Estimates, from a fitted model

For each compound: ML-estimated lattice constant a [Å]; ML-estimated volume per atom [Å³]
P6/mmm Ge<sub>6</sub>O<sub>6</sub>Tm: 8.35 16.05
Fm-3m BPtF<sub>5.52</sub>Br<sub>0.48</sub>: 8.09 14.41
P4/nmm RbMgSb: 4.865 33.6
P6<sub>3</sub>/mmc Ni<sub>2</sub>Ge<sub>3</sub>O<sub>9</sub>F<sub>16</sub>: 7.51 13.91
P31c CaEuCo<sub>4</sub>O<sub>7</sub>: 7.52 12.33
Fd-3m Fe<sub>2.61</sub>Ti<sub>0.39</sub>O<sub>4</sub>: 8.47 10.67
AlBi4F4 (#173): 9.99 22.1
P-3m1 BaMg<sub>2</sub>N<sub>2</sub>: 3.842 15.91
R32 Zn2BPH4O3F2: 7.98 10.65
Pm-3m BaCsF<sub>3</sub>: 4.828 23.4
I-43m Cu<sub>10</sub>Cd<sub>2</sub>Bi<sub>4</sub>S<sub>13</sub>: 8.91 19.91
Fm-3m NbGaFe<sub>2</sub>: 5.948 13.05
P4/mbm Yb<sub>1.96</sub>Ho<sub>0.04</sub>InGe<sub>2</sub>: 7.86 22.4
I4/mmm SmRu<sub>1.33</sub>Sn<sub>10.67</sub>: 8.04 24.7
P4/nmm YCoPO: 3.829 14.55
Fd-3m GdTi2: 7.33 21.8